These calculated values have been blurred a little, so none is exact

When Lu on Hf's site next to Zr on Hf's site in monoclinic HfO2 (space group P21/c) is calculated with approximate HSE06 hybrid DFT, the binding energy of the complex for Lu_Hf (q = -1) + Zr_Hf (q = 0) ⇌ (Lu_Hf-Zr_Hf) (q = -1) (positive = bound) is -0.02 eV.

When Al on Ge's site next to In on Ge's site in diamond-cubic Ge (space group Fd-3m) is calculated with approximate HSE06 hybrid DFT, the binding energy of the complex for Al_Ge (q = -1) + In_Ge (q = -1) ⇌ (Al_Ge-In_Ge) (q = -2) (positive = bound) is -0.66 eV.

When a defect pair of a Nb-on-Ti substitution and an Al-on-Ti substitution in anatase TiO2 is calculated with approximate HSE06 hybrid DFT, the binding energy of the complex for neutral pair from neutral constituents (positive = bound) is 2.69 eV.

When a defect pair of a Sn-on-Ga substitution and a B-on-Ga substitution in GaN is calculated with approximate HSE06 hybrid DFT, the binding energy of the complex for B_Ga (q = 0) + Sn_Ga (q = +1) ⇌ (B_Ga-Sn_Ga) (q = +1) (positive = bound) is -0.14 eV.